Estimated by a model fitted to DFT

Calculations on the Mo$_{Hf}$-Ni$_{i}$ complex in monoclinic HfO$_{2}$ (P2$_{1}$/c, no. 14) with surrogate HSE06 yield a pair binding energy ((Mo$_{Hf}$-Ni$_{i}$)$^{1+}$ from Mo$_{Hf}^{0}$ + Ni$_{i}^{1+}$, > 0 is attractive) of 0.4 eV.